Rough figures, taken from calculations and perturbed at random.

In this work, the metastable E_CBM - E(3+/2+) for a vacant As site next to N incorporated on the As sublattice in zinc-blende gallium(III) arsenide (F-43m, cubic) (remark: N_As–v_As can rearrange into a lower defect) at the approximate HSE06 level is 1.30 eV.
System: Sr incorporated on the Hf sublattice next to Sr incorporated on the Hf sublattice in monoclinic hafnium dioxide (remark: the host may rearrange around Sr_Hf–Sr_Hf(-2)); functional: approximate HSE06; metastable E_CBM - E(2−/3−): about 3.5 eV.
In this work, the metastable E_CBM - E(+/0) for a vacant P site next to N incorporated on the P sublattice in zinc-blende gallium(III) phosphide (F-43m, cubic) (remark: N_P–v_P can rearrange into a lower defect) at the approximate HSE06 level is 1.18 eV.
In the case of W incorporated on the Hf sublattice next to Si incorporated on the Hf sublattice in ordered Hf0.5Zr0.5O2 (Pc, monoclinic, ordered alloy) (remark: some electrons of Si_Hf–W_Hf(-3) may be the host's own), the metastable E_CBM - E(2−/3−) from approximate HSE06 is about 0.4 eV.
Property: metastable E_CBM - E(+/0); system: Nb incorporated on the Hf sublattice next to C incorporated on the O sublattice in monoclinic hafnium dioxide (P2_1/c, monoclinic); approximate HSE06 value: about 2.78 eV.
At the approximate HSE06 level, the metastable E_CBM - E(3−/4−) for Ti on Hf's site next to a vacancy of Hf in HfSiO4 (I41/amd) (remark: Ti_Hf–v_Hf(-4) may not be converged) is 5.5 eV.
The metastable E_CBM - E(0/−) obtained with approximate HSE06 for Zr incorporated on the La sublattice next to Si incorporated on the La sublattice in hexagonal lanthanum(III) oxide (remark: the host may rearrange around Si_La–Zr_La(0)) is about 0.42 eV.
What does approximate HSE06 give for the metastable E_CBM - E(3+/2+) of C incorporated on the N sublattice in alpha-gallium(III) nitride (remark: the host may rearrange around C_N(+3))? about 2.8 eV.
Approximate HSE06 puts the metastable E_CBM - E(2−/3−) for Mg incorporated on the Hf sublattice next to La incorporated on the Hf sublattice in ordered Hf0.5Zr0.5O2 (Pc, monoclinic, ordered alloy) at 4.14 eV.
